Surrogate-model predictions

1. P4/mmm TiAlN2(001) [rock salt (100)] on P6/mmm VB2(10-12): estimated r2SCAN+rVV10 work of separation 4.16 J/m²
2. orthorhombic TaB (010) grown on trigonal Ta2C (0001): estimated r2SCAN+rVV10 work of separation 6.25 J/m²
3. tetragonal NbIr (101) grown on tetragonal CuBS2 (110): estimated r2SCAN+rVV10 (remark: this method failed a lab check: work of separation) work of separation 1.99 J/m²
4. cubic Yb (111) grown on orthorhombic SrSn (001): estimated r2SCAN+rVV10 work of separation 1.28 J/m²
5. cubic Ir (111) grown on cubic ZrN (100): estimated r2SCAN+rVV10 work of separation 3.71 J/m²
6. P-3m1 HfTe2(0001) on P-43m Cu3TaTe4(110): estimated r2SCAN+rVV10 (remark: this method failed a lab check: work of separation) work of separation 0.31 J/m²
7. tetragonal SrO2 (001) grown on tetragonal ZrO2 (100): estimated r2SCAN+rVV10 work of separation 1.34 J/m²
8. rhombohedral Ge4As2Te7 (0001) grown on trigonal CaZn2P2 (0001): estimated r2SCAN+rVV10 work of separation 0.48 J/m²